| Crystal | Space group | Case | Method | Remark | Result |
|---|---|---|---|---|---|
| TiZr5N4 | C2/m | (10-2) surface | ML-RPBE | - | adsorption energy of CO by RPBE -3.37 eV |
| Cu12Nb7Sr6Ge10S3 | P-4m2, no. 115 | - | ML-DFT (r2SCAN) | - | predicted band gap 0.00 eV |
| PtKB6 | P-1, no. 2 | - | ML-DD-r2SCANH | - | predicted band gap 0.96 eV |
| NbMgO3(100) | P21/c, no. 14 | - | ML-DFT (r2SCAN) | - | ionization potential 3.33 eV |
| monolayer SnSe2 on CoSi2(110) | - | - | ML-r2SCAN+rVV10 with HSE06 band edges | this method failed a lab check | electron barrier 0.29 eV |
| Al2ZnPt8 | P-1, no. 2 | neutral Al vacancy defect, in the aluminum-rich limit | ML-DFT (r2SCAN) | - | defect formation energy 3.35 eV |
| BeAcCeN3 | P-1, no. 2 | - | ML-r2SCANh | - | electronic permittivity 7.87 |
| Sn8HgIr9Sb2 | P-3m1, no. 164 | - | ML-DFT (r2SCAN) | - | bulk modulus 127 GPa |